Machine-learning estimates, not calculations

1. monoclinic TaTe₂(201̄)/tetragonal HfO₂(101): estimated r2SCAN+rVV10 (remark: this method failed a lab check: work of separation) work of separation 0.49 J/m²
2. monoclinic TaTe₂(201̄)/tetragonal TiAl₃(112): estimated r2SCAN+rVV10 work of separation 0.89 J/m²
3. tetragonal SrNb₄O₆(001)/cubic Fe(111): estimated r2SCAN+rVV10 work of separation 1.89 J/m²
4. Pm-3m LaSn3(110) on Pm-3n V3Sb(100): estimated r2SCAN+rVV10 work of separation 2.36 J/m²
5. hexagonal TiB₂(101̄1)/cubic AcH₂(110): estimated r2SCAN+rVV10 work of separation 1.64 J/m²
6. B2 YAg(111)/cubic LaB₆(111): estimated r2SCAN+rVV10 work of separation 1.79 J/m²
7. cubic PdCu₃(111)/cubic HfB₁₂(111): estimated r2SCAN+rVV10 work of separation 4.18 J/m²
8. P-6m2 MoC(10-10) on P6/mmm TaB2(0001): estimated r2SCAN+rVV10 work of separation 6 J/m²
9. P63mc KSnAs(10-10) on I4/mmm Ba2ZnN2(001): estimated r2SCAN+rVV10 work of separation 1 J/m²
10. C40 NbGe₂(101̄0)/rock-salt NdN(100): estimated r2SCAN+rVV10 (remark: this method failed a lab check: work of separation) work of separation 1.8 J/m²
11. Pm-3m ScPd3(100) on P-6m2 WC(10-10): estimated r2SCAN+rVV10 work of separation 4.59 J/m²
12. fcc Pb(100)/cubic LuMg(100): estimated r2SCAN+rVV10 work of separation 1.96 J/m²